These calculated values have been blurred a little, so none is exact.

Checked the approximate HSE06+SOC change in electron barrier height (ΔΦ_B,n) for sample 2 of the As-doped a-Ti₀.₅₀Ge₀.₅₀/Ge contact (dopant on Ge site 12 of the film, coordination shell of 7 Ti) and got about 0.01 eV.
If you need the change in electron barrier height (ΔΦ_B,n) for the B-for-Ge substitution at plane 2, site 2 (4-fold coordinated by Ge) in a-Ti₀.₅₀Ge₀.₅₀-on-Ge contact sample 1, approximate r²SCAN (Ansatz, on VASP's structure) gives 0.24 eV.
The approximate HSE06+SOC number for the change in electron barrier height (ΔΦ_B,n) of Se in a void on the film side of the a-Ti₀.₅₀(Si,Ge)0.50/Si₀.₅Ge₀.₅ interface (sample 17, site 3, coordinated by 3 Ti, 2 Ge and 2 Si) is -0.14 eV.
Within the approximate r²SCAN (VASP, relaxed) approximation, the change in electron barrier height (ΔΦ_B,n) for S for Si in the film (site 3, with 2 Ti and 3 Si as neighbours) at a contact of amorphous Ti0.50Si0.50 on Si, sample 18 takes the value -0.49 eV.
Next is aluminum replacing silicon at site 1 (surrounded by 2 Ge and 2 Si) in atomic layer 2 of sample 3 of an amorphous Ti₀.₃₃(Si,Ge)0.67 contact on Si₀.₅Ge₀.₅, where approximate HSE06+SOC puts the change in electron barrier height (ΔΦ_B,n) at about 0.45 eV.
The table lists the approximate r²SCAN (VASP, relaxed) change in electron barrier height (ΔΦ_B,n) for Si-site Se at the junction of amorphous Ti₀.₅₀(Si,Ge)0.50 with Si₀.₅Ge₀.₅ (wide sample no. 1, plane 2, site no. 1, local environment: 3 Ge, 1 Si) as about -0.40 eV.
The approximate HSE06+SOC result for the change in electron barrier height (ΔΦ_B,n) of the selenium dopant replacing germanium at site 8 of atomic plane 5 (coordinated by 1 Ge and 3 Si) at the interface between Si₀.₅Ge₀.₅ and amorphous Ti₀.₅₀(Si,Ge)0.50, wide sample 3 is about -0.70 eV.
If approximate r²SCAN (VASP, relaxed, k points: 3, spin orbit: False) is used for Si-site Sb at the junction of amorphous Ti₀.₅₀(Si,Ge)0.50 with Si₀.₅Ge₀.₅ (wide sample no. 3, plane 5, site no. 1, local environment: 3 Ge, 1 Si), the resulting change in electron barrier height (ΔΦ_B,n) is about -0.4 eV.
At the approximate r²SCAN (VASP, relaxed) level, the change in electron barrier height (ΔΦ_B,n) for the P-for-Si substitution at plane 4, site 1 (4-fold coordinated by Si) in a-Ti₀.₃₃Si₀.₆₇-on-Si contact sample 3 is about -1.0 eV.
As for S substituting for Ge in atomic layer 2 of the interface between amorphous Ti₀.₅₀Ge₀.₅₀ and Ge (site 4, coordinated by 1 Ti and 4 Ge, sample 2), the change in electron barrier height (ΔΦ_B,n) with approximate r²SCAN (VASP, relaxed) comes out at about -0.29 eV.
Next is the P-for-Si substitution at plane 5, site 1 (4-fold coordinated by Si) in a-Ti₀.₃₃Si₀.₆₇-on-Si contact sample 1, where approximate r²SCAN (VASP, unrelaxed, cells: 4) puts the change in electron barrier height (ΔΦ_B,n) at about -1.23 eV.
Going by approximate r²SCAN (VASP, relaxed), the change in electron barrier height (ΔΦ_B,n) for the B-for-Si substitution at plane 1, site 1 (4-fold coordinated by Si) in a-Zr₀.₅₀Si₀.₅₀-on-Si contact sample 3 should be 0.27 eV.
The predicted change in electron barrier height (ΔΦ_B,n) for the In-doped a-Ti₀.₅₀(Si,Ge)0.50/Si₀.₅Ge₀.₅ contact stack (wide sample 3, dopant occupying Ge site 17 in the film, next to 5 Ti, 1 Ge and 3 Si), using approximate HSE06+SOC, is 0.04 eV.
We consider the Se-doped a-Ti₀.₅₀Si₀.₅₀/Si contact (wide sample 3, dopant on Si site 2 in the film, next to 4 Ti + 2 Si), for which the approximate r²SCAN (VASP, relaxed) change in electron barrier height (ΔΦ_B,n) is 0.0 eV.
For the change in electron barrier height (ΔΦ_B,n) for Sb substituting for Si in atomic layer 1 of the interface between amorphous Ni₀.₅₀Si₀.₅₀ and Si (site 4, coordinated by 2 Ni and 2 Si, sample 4), the approximate r²SCAN (VASP, relaxed) value is -0.37 eV.
The value we adopt for the approximate r²SCAN (VASP, relaxed) change in electron barrier height (ΔΦ_B,n) of Si-site As at the junction of amorphous Ti₀.₅₀(Si,Ge)0.50 with Si₀.₅Ge₀.₅ (wide sample no. 1, plane 4, site no. 1, local environment: 2 Ge, 2 Si) is about -0.52 eV.
In this work, the change in electron barrier height (ΔΦ_B,n) for Sb for Ge in plane 4 (site 3, with 1 Ge and 3 Si as neighbours) at a contact of amorphous Ti0.50(Si,Ge)0.50 on Si0.5Ge0.5, sample 4 at the approximate HSE06+SOC level is about -0.59 eV.
